Rough figures, taken from calculations and perturbed at random

A hafnium-for-zirconium substitution neighboring a fluorine-for-oxygen substitution in monoclinic zirconium(IV) oxide in P2₁/c was studied in approximate HSE06, where its association energy (positive = bound) for F(O)⁺¹ + Hf(Zr)⁰ -> (F(O)-Hf(Zr))⁺¹ equals 0.09 eV.
Mg on B's site next to Mg on B's site in BN in F-43m was studied in approximate HSE06, where its association energy (positive = bound) for neutral defects equals 0.78 eV.
A zirconium-for-hafnium substitution neighboring a titanium-for-hafnium substitution in HfO₂ (hafnium(IV) oxide) in Pca2₁ was studied in approximate HSE06, where its association energy (positive = bound) for Ti(Hf)⁰ + Zr(Hf)⁰ -> (Ti(Hf)-Zr(Hf))⁰ equals 0.18 eV.
Within approximate HSE06, the hydrogen interstitial neighboring substitutional platinum in diamond cubic elemental silicon is found to have an association energy (positive = bound) for Pt(Si)⁰ + Hᵢ⁺¹ -> (Pt(Si)-Hᵢ)⁺¹ of 1.47 eV.